Machine-learning estimates, not calculations

{"formula": "Li₂O(111) [Fm3̄m] with a MoO₂(100) [P4₂/mnm] overlayer", "xc": "estimated r2SCAN+rVV10", "remark": "this method failed a lab check: work of separation", "work of separation W_sep [J/m²]": 0.51}
{"formula": "polar orthorhombic hafnia-type ZrO₂(100) with a Bi(0001) overlayer", "xc": "estimated r2SCAN+rVV10", "remark": "this method failed a lab check: a work of adhesion's change between two substrates", "work of separation W_sep [J/m²]": 0.38}
{"formula": "P-6m2 TaN(11-20) on P4/nmm PbClF(001)", "xc": "estimated r2SCAN+rVV10", "remark": "this method failed a lab check: work of separation", "work of separation W_sep [J/m²]": 1.18}
{"formula": "Nb₃B₂(110) [P4/mbm] with a PrH₂(110) [Fm3̄m] overlayer", "xc": "estimated r2SCAN+rVV10", "work of separation W_sep [J/m²]": 2.45}
{"formula": "HfRu(110) [Pm3̄m] with a Pt₂Si(112) [I4/mmm] overlayer", "xc": "estimated r2SCAN+rVV10", "work of separation W_sep [J/m²]": 4.26}
{"formula": "CuAlS₂(110) [I4̄2d] with a Cr(110) [Im3̄m] overlayer", "xc": "estimated r2SCAN+rVV10", "remark": "this method failed a lab check: work of separation", "work of separation W_sep [J/m²]": 2.04}
{"formula": "CrB(111) [Cmcm] with a MnPt(001) [P4/mmm] overlayer", "xc": "estimated r2SCAN+rVV10", "work of separation W_sep [J/m²]": 3.96}
{"formula": "Zr(0001) on In2O3(11−20) (corundum structure)", "xc": "estimated r2SCAN+rVV10", "remark": "this method failed a lab check: a work of adhesion's change between two substrates", "work of separation W_sep [J/m²]": 5.1}
{"formula": "Pd₇Se₄(100) [P2₁2₁2] with a NiSi(001) [Pnma] overlayer", "xc": "estimated r2SCAN+rVV10", "work of separation W_sep [J/m²]": 2.87}
{"formula": "Ba₂ZnO₃(001) [C2/c] with a Ti₅Se₄(100) [I4/m] overlayer", "xc": "estimated r2SCAN+rVV10", "remark": "this method failed a lab check: work of separation", "work of separation W_sep [J/m²]": 0.73}
{"formula": "Pm-3m LiTl(100) on F-43m AlP(110)", "xc": "estimated r2SCAN+rVV10", "remark": "this method failed a lab check: work of separation", "work of separation W_sep [J/m²]": 0.97}
{"formula": "P63/mcm Hf5Al3N(10-10) on Pna21 MgGeN2(010)", "xc": "estimated r2SCAN+rVV10", "remark": "this method failed a lab check: work of separation", "work of separation W_sep [J/m²]": 2.24}
{"formula": "R-3m KPrO2(10-14) on I-42m Cu2WS4(001)", "xc": "estimated r2SCAN+rVV10", "work of separation W_sep [J/m²]": 0.54}
{"formula": "Cmcm BaPdS2(110) on R3m Sb2TeSe2(0001)", "xc": "estimated r2SCAN+rVV10", "work of separation W_sep [J/m²]": 0.35}
{"formula": "Ta₂C(101̄0) [P3̄m1] with a ZrTe₂(0001) [P3̄m1] overlayer", "xc": "estimated r2SCAN+rVV10", "work of separation W_sep [J/m²]": 1.89}
{"formula": "Ba₂PCl(011̄2) [R3̄m] with a RhTe(101̄1) [P6₃/mmc] overlayer", "xc": "estimated r2SCAN+rVV10", "remark": "this method failed a lab check: work of separation", "work of separation W_sep [J/m²]": 0.81}
{"formula": "La(001) on HfGeO4(112) (scheelite structure)", "xc": "estimated r2SCAN+rVV10", "remark": "this method failed a lab check: a work of adhesion's change between two substrates", "work of separation W_sep [J/m²]": 2.82}
{"formula": "BaCu₂Se₂(100) [Pnma] with an YGe(001) [Cmcm] overlayer", "xc": "estimated r2SCAN+rVV10", "remark": "this method failed a lab check: work of separation", "work of separation W_sep [J/m²]": 2.47}
{"formula": "BaGeO₃(001) [P2₁2₁2₁] with a ZrSi₂(010) [Cmcm] overlayer", "xc": "estimated r2SCAN+rVV10", "remark": "this method failed a lab check: work of separation", "work of separation W_sep [J/m²]": 1.23}
{"formula": "Fm-3m BaO(100) on I4/m Ba2CaWO6(001)", "xc": "estimated r2SCAN+rVV10", "work of separation W_sep [J/m²]": 0.96}
{"formula": "Co(101̄1) [P6₃/mmc] with a V₈N(110) [P4₂/mnm] overlayer", "xc": "estimated r2SCAN+rVV10", "work of separation W_sep [J/m²]": 4.61}
{"formula": "TaN(100) [Fm3̄m] with an YNi₂(100) [Fd3̄m] overlayer", "xc": "estimated r2SCAN+rVV10", "work of separation W_sep [J/m²]": 2.4}
{"formula": "Ni(100) [Fm3̄m] with a V₃B₂(201) [P4/mbm] overlayer", "xc": "estimated r2SCAN+rVV10", "work of separation W_sep [J/m²]": 5.09}
{"formula": "SrTe(100) [Fm3̄m] with a RuTe₂(100) [Pa3̄] overlayer", "xc": "estimated r2SCAN+rVV10", "work of separation W_sep [J/m²]": 0.56}